Machine-learning estimates, not calculations

C2/c CaAl4O7 (100) with a P-6m2 WN (10-10) overlayer
functional: ML-predicted r2SCAN+rVV10
remark: this method failed a lab check: work of separation
ideal work of separation (W_sep): 0.9 J/m²

Pm-3m NdHg(100) on P-3m1 Er2O2Se(0001)
functional: ML-predicted r2SCAN+rVV10
remark: this method failed a lab check: work of separation
ideal work of separation (W_sep): 1.9 J/m²

R-3m RbLuO2 (0001) with a P6_3/mmc CuS (0001) overlayer
functional: ML-predicted r2SCAN+rVV10
remark: this method failed a lab check: work of separation
ideal work of separation (W_sep): 0.8 J/m²

P-6m2 WC(10-10) on Fm-3m GdSb(100)
functional: ML-predicted r2SCAN+rVV10
ideal work of separation (W_sep): 2.5 J/m²

Pnma GdGaO3 (001) with a P2_1/c Sr2B2O5 (001) overlayer
functional: ML-predicted r2SCAN+rVV10
ideal work of separation (W_sep): 1.9 J/m²

Pb (001)/sinoite-type Si2N2O (010)
functional: ML-predicted r2SCAN+rVV10
remark: this method failed its lab check
separation work: 0.8 J/m²

Fd-3m SrPd2(100) on P63/mmc Hf(0001)
functional: ML-predicted r2SCAN+rVV10
ideal work of separation (W_sep): 3.4 J/m²

Fm-3m ZrN(100) on Fm-3m KBr(100)
functional: ML-predicted r2SCAN+rVV10
remark: this method failed a lab check: work of separation
ideal work of separation (W_sep): 0.5 J/m²